Values estimated by a neural network for known or invented materials

Crystal, Symmetry, Case, Theory, Remark, Formation energy with Fermi level in mid gap [eV]
orthorhombic BaZnV2O7, Ama2, "vanadium monovacancy (v_V), at the allowed chemical potentials that minimize its formation energy", ML-r2SCAN with HSE06 band edges, further charges may be stable, 5.22
trigonal BaSr2MgSi2O8, P-3m1, "substitutional Cu on the O site (Cu_O), at the allowed chemical potentials that minimize its formation energy", ML-r2SCAN with HSE06 band edges, further charges may be stable, 2.97
rhombohedral HgK4S4Te, R3m, "substitutional Ba on the K site (Ba_K), at the allowed chemical potentials that minimize its formation energy", ML-r2SCAN+rVV10 with HSE06 band edges, further charges may be stable, 0.35
cubic ordered GaSb0.25As0.75, P-43m, "H interstitial defect (H_i), at the allowed chemical potentials that minimize its formation energy", ML-r2SCAN+rVV10 with HSE06 band edges, further charges may be stable, 1.94
AgIn5S8, F-43m, "S on In's site, in the growth that favours it most", ML-r2SCAN with HSE06 band edges, further charges may be stable, 1.21
orthorhombic Rb2NaLiSe2, Ibam, "substitutional La on the Rb site (La_Rb), at the allowed chemical potentials that minimize its formation energy", ML-r2SCAN with HSE06 band edges, further charges may be stable, -0.02
monoclinic Ba2TiSiP4, C2/c, "P antisite on the Ba site (P_Ba), at the allowed chemical potentials that minimize its formation energy", ML-r2SCAN+rVV10 with HSE06 band edges, further charges may be stable, 2.03
rhombohedral ZnAlAsTe, R3m, "As monovacancy (V_As), at the allowed chemical potentials that minimize its formation energy", ML-r2SCAN+rVV10 with HSE06 band edges, further charges may be stable, 3.11
trigonal RaZnO2, P3121, "native O interstitial (O_i), at the allowed chemical potentials that minimize its formation energy", ML-r2SCAN with HSE06 band edges, further charges may be stable, 1.26
orthorhombic TmAgSe2, P212121, "substitutional Pm on the Tm site (Pm_Tm), at the allowed chemical potentials that minimize its formation energy", ML-r2SCAN with HSE06 band edges, further charges may be stable, 0.09
tetragonal ordered In0.5Ga0.5As, P-4m2, "substitutional C on the As site (C_As), at the allowed chemical potentials that minimize its formation energy", ML-r2SCAN with HSE06 band edges, further charges may be stable, 2.22
cubic ordered Ga0.25Al0.75As, P-43m, "substitutional Si on the Ga site (Si_Ga), at the allowed chemical potentials that minimize its formation energy", ML-r2SCAN with HSE06 band edges, further charges may be stable, 0.27
SnTiO4, P2/c, "interstitial Fe, in the growth that favours it most", ML-r2SCAN with HSE06 band edges, further charges may be stable, -0.36
tetragonal LiSrMgGaS4, I-4, "Ga antisite on the S site (Ga_S), at the allowed chemical potentials that minimize its formation energy", ML-r2SCAN with HSE06 band edges, further charges may be stable, 3.07
triclinic K3Na2LiP18, P1, "P monovacancy (V_P), at the allowed chemical potentials that minimize its formation energy", ML-r2SCAN with HSE06 band edges, further charges may be stable, 1.48
hexagonal Dy3CuGeSe7, P63, "substitutional Ni on the Ge site (Ni_Ge), at the allowed chemical potentials that minimize its formation energy", ML-r2SCAN with HSE06 band edges, further charges may be stable, 1.37